Values estimated by a neural network

formula	symmetry	case	method	remark	result
orthorhombic Pt6Cu5B	Immm, #71	-	ML-r²SCAN	-	plasma frequency 5.48 eV
monoclinic Mg2Zn2In2O7	C2, #5	-	ML-r²SCAN	-	bulk modulus 152 GPa
cubic sodium monosulfide (Na2S)	Fm-3m, #225	vanadium substituting for sodium, in the growth that favours it most	ML-r2SCAN+rVV10 with HSE06 band edges	further charges may be stable	formation energy with Fermi level in mid gap 0.94 eV
cubic cadmium(II) selenide (CdSe)	F-43m, #216	-	ML-r²SCAN	-	mean linear thermal expansion at 300 K 4.1 ppm/K
Y3CBr4F9	P-6	-	ML-r2SCAN+rVV10	-	hole mass 3.5 m_e
orthorhombic Sc3MgPd	Cmcm, #63	-	ML-r²SCAN	-	plasma frequency 2.48 eV
Na6CdCl8	Fm-3m	Cd on Na's site	ML-HSE	further charges may be stable	transition level above valence band (0/-1) 4.90 eV
Mg3MnNiIr	P321	-	ML-r²SCAN	-	plasma frequency 3.06 eV
C13H12ClNO3S	P-1	-	ML-r2SCAN+rVV10	-	energy of formation -0.19 eV/atom
orthorhombic Pd5AuAs2	Immm, #71	neutral vacancy on the gold sublattice, Au-rich	ML-r²SCAN	-	defect formation energy 0.70 eV
amorphous iron-aluminum-boron (63 at.% Fe, 16 at.% Al and 21 at.% B)	-	-	ML-r²SCAN	a learned potential made the glass; the modulus is about 15% above a fully relaxed glass's	Young's modulus 170 GPa
monoclinic CaScCuSeS2	C2/m, #12	-	ML-r²SCAN	-	mean electron mass 0.74 m_e
orthorhombic Ba2LaInTe5	Cmc2_1, #36	vacancy on the barium sublattice	ML-r2SCAN with HSE06 band edges	further charges may be stable	transition level above valence band (0/-1) 0.41 eV
orthorhombic Sc4GeSiC	Cmcm, #63	-	ML-r²SCAN	-	energy of formation -0.82 eV/atom
rhombohedral NaTaB3	R-3m, #166	-	ML-r2SCAN+rVV10	-	shear modulus 57 GPa
Fe(100)/ML PbI2	-	-	ML-r2SCAN+rVV10 with HSE06 band edges	this method failed a lab check	electron barrier 0.39 eV